These calculated values have been blurred a little, so none is exact

We ran approximate HSE06 on Ti_int^+3 in SnO2 [P42/mnm] (rutile, unpaired electrons: 1) (remark: At the lowest form or the saddle a carrier is only weakly bound, and spreads over much of the supercell) and found that its energy barrier for diffusion (excluding formation) (along [0 0 1]) is 0.69 eV.

We ran approximate HSE06 on a N interstitial beside a Nb atom occupying a Hf site in monoclinic HfO2 [P21/c] (remark: Nb_Hf–N_i(-2) can rearrange into a lower defect; Nb_Hf–N_i can rearrange into a lower defect; N_i(-3) can rearrange into a lower defect; the host may rearrange around N_i(-3); N_i can rearrange into a lower defect) and found that its reaction energy gain for Nb_Hf(+1) + N_i(-3) → Nb_Hf–N_i(-2) is 0.99 eV.